Estimated by a model fitted to DFT

formula	theory	remark	result
R-3m Y2C(0001) on Pm-3m NdCd(110)	ML-r2SCAN+rVV10	-	work of interfacial separation 1.93 J m⁻²
PtTe2 (0001) on Pa (101)	ML-r2SCAN+rVV10	-	work of interfacial separation 2.08 J m⁻²
Ta (110) on TbHg (111)	ML-r2SCAN+rVV10	-	work of interfacial separation 2.96 J m⁻²
TiW (100) [bcc (100)] on LaCu2 (0001)	ML-r2SCAN+rVV10	-	work of interfacial separation 3.69 J m⁻²
MoSi2 (001) on AgLaOS (001)	ML-r2SCAN+rVV10	this method failed a lab check: work of separation	work of interfacial separation 1.74 J m⁻²
Ti2C (100) on CaTe (100)	ML-r2SCAN+rVV10	this method failed a lab check: work of separation	work of interfacial separation 0.99 J m⁻²
MgPdF6 (01-12) on ZnO (10-10)	ML-r2SCAN+rVV10	-	work of interfacial separation 0.85 J m⁻²
interface between Pb (001) and TaN-ended ε-Fe2N-structured Ta2N (10−11)	ML-r2SCAN+rVV10	this method has passed no lab check, and failed one on pairs that react	work of separation (WoS) 1.53 J m⁻²
Re (10-11) on Cu (110)	ML-r2SCAN+rVV10	-	work of interfacial separation 3.89 J m⁻²
Pm-3m NdCd(110) on P-3m1 Rb2PtC2(10-10)	ML-r2SCAN+rVV10	this method failed a lab check: work of separation	work of interfacial separation 0.65 J m⁻²
Ag(001) on Li2O(110) (antifluorite structure)	ML-r2SCAN+rVV10	this method failed a lab check: a work of adhesion's change between two substrates	work of separation (WoS) 0.81 J m⁻²
Ru5Si3 (100) on CaGa2As2 (10-14)	ML-r2SCAN+rVV10	this method failed a lab check: work of separation	work of interfacial separation 2.52 J m⁻²
Fddd RuAl2(001) on I41/a SrZnF4(001)	ML-r2SCAN+rVV10	-	work of interfacial separation 0.87 J m⁻²
ThOS (001) on ZnIn2Se4 (001)	ML-r2SCAN+rVV10	-	work of interfacial separation 0.87 J m⁻²
GaGeTe (0001) on Rb2SnCl6 (110)	ML-r2SCAN+rVV10	-	work of interfacial separation 0.2 J m⁻²
NbAu2 (10-11) on BeF2 (10-10)	ML-r2SCAN+rVV10	this method failed a lab check: work of separation	work of interfacial separation 1.04 J m⁻²
Cs (110) on BaSnF6 (11-20)	ML-r2SCAN+rVV10	this method failed a lab check: work of separation	work of interfacial separation 0.83 J m⁻²
Cu2CdGeS4 (110) on AlN (10-10)	ML-r2SCAN+rVV10	-	work of interfacial separation 0.95 J m⁻²
Fd-3m YRh2(110) on Fd-3m LaRh2(110)	ML-r2SCAN+rVV10	-	work of interfacial separation 4.27 J m⁻²
Se (10-10) on Ba2ZnBi2 (010)	ML-r2SCAN+rVV10	-	work of interfacial separation 0.67 J m⁻²
NbIr (101) on PdCoO2 (01-15)	ML-r2SCAN+rVV10	-	work of interfacial separation 3.59 J m⁻²
TiO (20-1) on MgAg (111)	ML-r2SCAN+rVV10	-	work of interfacial separation 1.62 J m⁻²
Hf5Te4 (110) on TiN (100)	ML-r2SCAN+rVV10	-	work of interfacial separation 1.06 J m⁻²
Bi2SiO5 (100) on rhombohedral LaAlO3 (01-12)	ML-r2SCAN+rVV10	-	work of interfacial separation 2 J m⁻²
PdCoO2 (01-12) on AlB2 (10-11)	ML-r2SCAN+rVV10	-	work of interfacial separation 2.34 J m⁻²
Co2B (110) on CaCrO4 (100)	ML-r2SCAN+rVV10	this method failed a lab check: work of separation	work of interfacial separation 1.9 J m⁻²
Nb(110) on TiB(101) (FeB structure)	ML-r2SCAN+rVV10	this method has passed no lab check, and failed one on pairs that react	work of separation (WoS) 5.25 J m⁻²
Ga (100) on TiAl3 (101)	ML-r2SCAN+rVV10	-	work of interfacial separation 2.65 J m⁻²
Pm-3m HoRh(111) on P-6m2 LiPd(0001)	ML-r2SCAN+rVV10	-	work of interfacial separation 2.89 J m⁻²
Fm-3m Pt(111) on P-3m1 CaZn2P2(0001)	ML-r2SCAN+rVV10	this method failed a lab check: work of separation	work of interfacial separation 2.15 J m⁻²
ErAuSn (110) on LiI (110)	ML-r2SCAN+rVV10	-	work of interfacial separation 0.74 J m⁻²
SnTe (111) on Bi2Te3 (0001)	ML-r2SCAN+rVV10	-	work of interfacial separation 0.38 J m⁻²